At room temperature the ML-estimated forbidden gap of AgCdGaSe3 is approximately 1.72 eV.

At room temperature the ML-estimated forbidden gap of Ag2Zn0.93Mn0.07SnS4 is approximately 1.82 eV.